Compound, Space group, Case, Functional, Remark, (1+/0) level relative to the valence band maximum [eV]
AgMgBeAlTe4, Pc, Sc on Be's site, ML-HSE, further charges may be stable, 1.74
monoclinic Tl3BSe3, No. 11, Si_B, ML-r2SCAN+rVV10 with HSE06 band edges, further charges may be stable, 0.56